* Lu6Ge4O17 [P2/c]: ML-DFT-r2SCAN effective mass (holes) 7.4 mₑ
* AlInAs2(001) [zincblende (100)]/PbSe(100) heterostructure: ML-r2SCAN+rVV10 with HSE06 band edges valence-band edge of AlInAs2 above that of PbSe -0.09 eV
* orthorhombic CsPbBr3(010)/Zr2N2S(0001) heterostructure, lattice match 2: ML-r2SCAN+rVV10 with HSE06 band edges valence-band edge of CsPbBr3 above that of Zr2N2S 0.25 eV
* Pt(111) bonded to Ti2N(101): ML-r2SCAN+rVV10 (remark: this method failed a lab check) interface separation energy 4.48 J/m^2